Within ML-DFT (r2SCAN), Al6 Cu2 Ni3 Rh1 Zr6 in Pm is found to have a Drude plasma frequency of 2.30 eV.
Within ML-DFT (r2SCAN), Cu1 Ni2 Te3 in C2/m is found to have a Drude plasma frequency of 3.39 eV.
1L PdS2/AuAl2 (111) was studied in ML-r2SCAN+rVV10, where its work of separation without relaxation equals 1.42 J m⁻².
Interstitial O in KNa2VO4 in I-42m was studied in ML-r2SCAN with HSE06 band edges (remark: further charges may be stable), where its E(+1/0) - E_VBM equals 0.95 eV.
the GaAs1−xPx (x = 0.1875)–AlxGa1−xAs (x = 0.4375) heterointerface, (001) orientation, at the in-plane lattice constant of Al0.5625Ga0.4375As was studied in ML-HSE06 + SOC (remark: this method failed a lab check), where its valence-band offset (first layer minus the second layer) equals 0.21 eV.
Within ML-hybrid DFT (HSE06), the (010) surface of LaDyAl2O6 in Pmn21 (from the bulk band edges) (remark: 4f levels left out) is found to have an E_vac − E_VBM of 7.32 eV.
Within ML-r2SCAN with hybrid band edges, a-Ti0.7Zr0.3O2/1L WS2 (remark: a learned potential made the glass; this method failed a lab check) is found to have a conduction-band offset (insulator minus the semiconductor) of 0.29 eV.
Within ML-DFT (r2SCAN), a-HfO2–ZrO2–TiO2–SiO2 (63 mol% HfO2, 24 mol% ZrO2, 8 mol% TiO2, 5 mol% SiO2) (remark: a learned potential made the glass) is found to have a static dielectric constant of 19.8.